Surrogate-model predictions

R-3m Sr2NBr(10-14) covered by Pn-3m Cu2O(110)
functional: estimated r2SCAN+rVV10
work of separation: 1.61 J/m²

Cmcm CrB(010) on P63/mmc Co(0001)
functional: estimated r2SCAN+rVV10
work of separation: 5.79 J/m²

Pca21 ZrO2(100) on C2221 Y3TaO7(010)
functional: estimated r2SCAN+rVV10
work of separation: 1.97 J/m²

P-3m1 ZrSe2(0001) covered by R-3 NiTiO3(0001)
functional: estimated r2SCAN+rVV10
work of separation: 0.66 J/m²

Fm-3m MgO(100) covered by P-3m1 MgI2(0001)
functional: estimated r2SCAN+rVV10
work of separation: 0.25 J/m²

Pm-3m BaSnO3(100) covered by F-43m BeTe(100)
functional: estimated r2SCAN+rVV10
work of separation: 2.06 J/m²

Fd-3m LuRh2(111) covered by P6/mmm ThIr5(10-10)
functional: estimated r2SCAN+rVV10
work of separation: 4.38 J/m²

Fm-3m PtSn2(111) on P-3m1 TiTe2(0001)
functional: estimated r2SCAN+rVV10
work of separation: 0.54 J/m²

P213 CoSi(100) on Fm-3m PbSe(111)
functional: estimated r2SCAN+rVV10
remark: this method failed a lab check: work of separation
work of separation: 1.02 J/m²

F-43m GaN(110) covered by I4/m Ti5Se4(100)
functional: estimated r2SCAN+rVV10
remark: this method failed a lab check: work of separation
work of separation: 0.74 J/m²

Pt3Sn(111) in contact with WO3(−101) (monoclinic tungsten trioxide structure)
functional: estimated r2SCAN+rVV10
remark: this method failed a lab check: a work of adhesion's change between two substrates
work of separation: 0.63 J/m²

I4/mcm Ir3Si(110) on P21/m ZrSe3(101)
functional: estimated r2SCAN+rVV10
remark: this method failed a lab check: work of separation
work of separation: 2.26 J/m²

Fd-3m LaRh2(100) covered by I4/mmm Pt2Si(100)
functional: estimated r2SCAN+rVV10
work of separation: 3.17 J/m²

Pm-3n V3Sn(111) covered by P4/nmm ZrSiSe(001)
functional: estimated r2SCAN+rVV10
work of separation: 1.53 J/m²

Ca(111) in contact with LiAlO2(100) (γ-LiAlO2 structure)
functional: estimated r2SCAN+rVV10
remark: this method failed a lab check: a work of adhesion's change between two substrates
work of separation: 0.4 J/m²

Pm-3m YbHg(110) covered by P2_12_12 Pd7Se4(010)
functional: estimated r2SCAN+rVV10
work of separation: 2.85 J/m²

Pm-3m YbIn(110) covered by Pnnm Pd2B(101)
functional: estimated r2SCAN+rVV10
work of separation: 3.14 J/m²

P-62m Pd2Si(0001) covered by I4/mcm TiSb2(112)
functional: estimated r2SCAN+rVV10
work of separation: 2.24 J/m²

R-3 CrI3(0001) on P-3m1 ZrSe2(0001)
functional: estimated r2SCAN+rVV10
work of separation: 0.29 J/m²

P-62m CaP(10-10) on P4/nmm ThOS(001)
functional: estimated r2SCAN+rVV10
work of separation: 0.88 J/m²

Fd-3m HfMo2(100) covered by I4/mmm NbGa3(001)
functional: estimated r2SCAN+rVV10
work of separation: 4.34 J/m²

Pn-3m Cu2O(111) covered by P4/mmm CoPt(101)
functional: estimated r2SCAN+rVV10
remark: this method failed a lab check: work of separation
work of separation: 2.14 J/m²

I4/mcm TlInSe2(211) covered by Pbam Ca2SnO4(111)
functional: estimated r2SCAN+rVV10
work of separation: 0.89 J/m²

P41212 SiO2(101) on Pnma Sr2Si(001)
functional: estimated r2SCAN+rVV10
work of separation: 2.86 J/m²

Fm-3m SrSe(100) covered by Pm-3m TiRu(110)
functional: estimated r2SCAN+rVV10
remark: this method failed a lab check: work of separation
work of separation: 1.46 J/m²

Fm-3m YH2(110) covered by P6_3/mmc Tb(10-11)
functional: estimated r2SCAN+rVV10
work of separation: 1.84 J/m²

Fe(110) on TiAl-ended Ti3AlN(001) (antiperovskite structure)
functional: estimated r2SCAN+rVV10
remark: this method has passed no lab check, and failed one on pairs that react
work of separation: 3.71 J/m²

Fm-3m ThP(100) covered by Fd-3m LiGa(110)
functional: estimated r2SCAN+rVV10
work of separation: 1.17 J/m²

I4/mmm Ba2PbO4(110) covered by P6_3/mmc Mo2GaC(10-10)
functional: estimated r2SCAN+rVV10
remark: this method failed a lab check: work of separation
work of separation: 1.85 J/m²

I4_1/amd Sn(100) covered by Cmcm YGe(010)
functional: estimated r2SCAN+rVV10
work of separation: 1.58 J/m²

P2_1/c NdS2(010) covered by I-43d Y2C3(100)
functional: estimated r2SCAN+rVV10
remark: this method failed a lab check: work of separation
work of separation: 2.33 J/m²

P6_3mc InN(0001)B covered by P-62m CaAgP(0001)
functional: estimated r2SCAN+rVV10
work of separation: 1.79 J/m²